# Values estimated by a neural network for real and hypothetical materials (not first-principles results)

ML-r2SCAN with spin–orbit coupling run on orthorhombic SrSO3 (space group Pnma, No. 62) finished: conduction spin splitting = 0.0 meV
ML-r2SCAN with spin–orbit coupling run on orthorhombic CdCs2HBr5 (space group Cmc2_1, No. 36) finished: conduction spin splitting = 0.0 meV
ML-r2SCAN with spin–orbit coupling run on tetragonal Li2Rb2SeS (space group P4mm, No. 99) finished: conduction spin splitting = 0.0 meV
ML-r2SCAN with spin–orbit coupling run on C4H12N12Na2O6 (space group C2/m) finished: conduction spin splitting = 0.0 meV
ML-r2SCAN with spin–orbit coupling run on trigonal ScBaNaCl6 (space group P-31c, No. 163) finished: conduction spin splitting = 0.0 meV
ML-r2SCAN with spin–orbit coupling run on trigonal PtP2O6F2 (space group P-3, No. 147) finished: conduction spin splitting = 0.0 meV
ML-r2SCAN with spin–orbit coupling run on C7H6FCl (space group P213) finished: conduction spin splitting = 0.0 meV
ML-r2SCAN with spin–orbit coupling run on monoclinic AgDy2Na2CsO5 (space group C2/m, No. 12) finished: conduction spin splitting = 0.0 meV
ML-r2SCAN with spin–orbit coupling run on orthorhombic UAgSe6 (space group Pca2_1, No. 29) finished: conduction spin splitting = 22.8 meV
ML-r2SCAN with spin–orbit coupling run on orthorhombic AgCs4I3 (space group Cmmm, No. 65) finished: conduction spin splitting = 0.0 meV
ML-r2SCAN with spin–orbit coupling run on monoclinic C2H6SnCl2N10 (space group P2_1/c, No. 14) finished: conduction spin splitting = 0.0 meV
ML-r2SCAN with spin–orbit coupling run on K2RbBiF6 (space group Fm-3m) finished: conduction spin splitting = 0.0 meV